Estimated by a model fitted to DFT

* monoclinic HfO2, C_Hf-Sn_Hf associate: ML-hybrid DFT (HSE06) binding energy (positive if they attract) (between neutral defects) 0.41 eV
* GaN, Mg_Ga-Co_i associate: surrogate hybrid DFT (HSE06) binding energy (positive if they attract) (Fermi level at the conduction band's bottom) 0.77 eV
* Si, Be_Si-Mn_i associate: estimated hybrid DFT (HSE06) binding energy (positive if they attract) (Be_Si(-2) + Mn_i(+2) → Be_Si–Mn_i(0)) 2.1 eV
* θ-Al2O3, P_O-F_i associate: ML-predicted hybrid DFT (HSE06) binding energy (positive if they attract) (P_O(+1) + F_i(0) → P_O–F_i(+1)) 2.99 eV